Approximate values: calculated results with some random noise added.

The approximate DFT (r2SCAN) functional places the interface segregation energy with respect to a bulk-like site in In0.5Ga0.5P for Se in place of P at the interface of In0.5Al0.5P on In0.5Ga0.5P(001) (0.78×10¹⁴ per cm²) at about 0.1 eV.
The table lists the approximate hybrid DFT (HSE06) (-1/-2) CTL below the CBM for Li on Zn's site next to Na on Zn's site in wurtzite ZnO (P63mc) as about 1.5 eV.
Modelling the amorphous silica–AuSc interface (remark: a learned potential made the glass) with approximate DFT (r2SCAN), one finds that the W_sep (unrelaxed) is 2.20 J/m^2.
The short answer is that the approximate r2SCAN+rVV10 with HSE06 band edges Φ_Bn for trigonal selenium(10-10) contacted by orthorhombic zirconium monosilicide (111) (remark: this method failed a lab check: a barrier's change between two metals on one substrate) is 1.28 eV.
The approximate r2SCAN+rVV10 value of the W_ad (unrelaxed) for the monolayer zirconium disulfide/copper(111) interface is about 1.25 J/m^2.
In the approximate hybrid DFT (HSE06) description of the complex formed by Y substituting for Zr and Y substituting for Hf in ordered Hf0.5Zr0.5O2 (Pc, no. 7, an ordered alloy) (remark: the host may rearrange around Y_Hf–Y_Zr(+2); the host may rearrange around Y_Hf–Y_Zr(+1)), the (+2/+1) CTL below the CBM is about 5.35 eV.
